Surrogate-model predictions

surrogate hybrid DFT (HSE06) gives Mg on La's site next to Mo on La's site in rhombohedral LaAlO3 (R-3c) a binding energy (positive if they attract) (Mg_La(-1) + Mo_La(0) → Mg_La–Mo_La(-1)) of 0.14 eV.